{"compound": "a-La0.66Mg0.34O0.679N0.434", "method": "ML-r²SCAN+rVV10", "remark": "a learned potential made the glass", "Young's modulus [GPa]": 77}